# Values estimated by a neural network for possibly hypothetical materials (not calculations)

ML-r2SCANh run on lithium zinc indium sulfide (LiZn₁₀InS₁₂) in P-3m1 finished: formation enthalpy = -0.99 eV/atom
ML-HSE06 run on potassium thallium bromide (KTlBr₄) in Pnna, (010)-oriented surface, from the bulk band edges finished: ionization potential = 7.39 eV
ML-r2SCAN+rVV10 run on monolayer WSi₂N₄/TaN(100) finished: unrelaxed separation energy per unit area = 0.76 J/m2
ML-r2SCAN+rVV10 run on a-Sn–La–In–O (21.4 at.% Sn, 11.1 at.% La, 3.2 at.% In and 64.3 at.% O) (remark: a learned potential made the glass) finished: E_form = -2.35 eV/atom
ML-HSE06 run on manganese oxide (Mn₂O) in P2₁/m finished: predicted electronic band gap = 0.00 eV
an ML model of the study of adsorption in HSE06+D4 (starting from r2SCAN+rVV10's structures) run on barium vanadium carbide (BaVC) in P4/nmm, (001)-oriented surface finished: HSE06-D4 adsorption energy of CO = -1.34 eV
an ML model of the study of a defect (r2SCAN, against HSE06's band edges) run on Al₂SiO₅ in Pnnm, Ni interstitial defect (remark: further charges may be stable) finished: mid-gap defect formation energy in the most favourable chemical-potential limit = 2.21 eV
ML-r2SCAN run on a-Si–Zn–Ca–Ti–O (17.8 at.% Si, 8.5 at.% Zn, 7.8 at.% Ca, 4.7 at.% Ti and 61.2 at.% O) (remark: a learned potential made the glass) finished: static dielectric constant ε0 = 9.0